Surrogate-model predictions for materials that may not exist (not simulated directly):

Compound, Space group, Case, Functional, Remark, Result
"amorphous Si0.798N0.202:H (11 at.% H, ρ = 2.437 g/cm³)", -, -, ML-r2SCAN+rVV10, a learned potential made the glass; the potential biases the coordination, mean coordination 3.8
amorphous Si58In25Ge17 oxide, -, -, ML-r2SCAN with HSE06's shift, a learned potential made the glass; this method failed a lab check, refractive index at 633 nm 1.637
Sb2Ge3O8, "P63mc, hexagonal", "Ge vacancy, optimal growth conditions for forming the defect", ML-r2SCAN with HSE06 band edges, further charges may be stable, formation energy with Fermi level at valence band top (charge 0) 3.73 eV
Ba4Ga2Co6Ag, P4, -, ML-r2SCAN, -, elastic constant (C33) 61 GPa